Surrogate-model predictions

Task: estimate the ML-r2SCAN+rVV10 result for an Immm Nb3B4 (001)/R-3m Bi4Se3 (0001) stack.
Answer: work of separation (WoS) 2.52 J m⁻²

Task: estimate the ML-r2SCAN+rVV10 result for a Fm-3m NaCl (110)/Pm-3m KTaO3 (110) stack.
Answer: work of separation (WoS) 0.88 J m⁻²

Q: What does ML-r2SCAN+rVV10 give for a P21/m TaS3 (10-1)/Pm-3m FeCo (110) stack?
A: The work of separation (WoS) is 1.7 J m⁻².

Q: What does ML-r2SCAN+rVV10 give for a Fm-3m Al (110)/Pnma CaSnO3 (001) stack (remark: this method failed a lab check: work of separation)?
A: The work of separation (WoS) is 2.47 J m⁻².